Estimates for ideal, clean interfaces

Formula; Functional; Remark; Result
Sc (0001) on a VSi-terminated V3Si (001) substrate; surrogate r²SCAN+rVV10; this method has passed no lab check, and failed one on pairs that react; work of separation (WoS) 3.76 J m⁻²
Si3N4 (0001) (P6_3/m) on top of Xe (111) (Fm-3m); surrogate r²SCAN+rVV10; -; work of interfacial separation 0.27 J m⁻²